Estimated by a model fitted to DFT

crystal	system	theory	result
α-Al2O3	Zn replacing an Al atom next to an O atom at an interstitial site	surrogate HSE06	association energy for Zn_Al(0) + O_i(+1) → Zn_Al–O_i(+1) 0.77 eV
monoclinic HfO2	W_Hf substitutional defect next to Nb substituting for Hf	surrogate HSE06	binding energy (positive if they attract) (Nb_Hf(+1) + W_Hf(+2) → Nb_Hf–W_Hf(+3)) -0.23 eV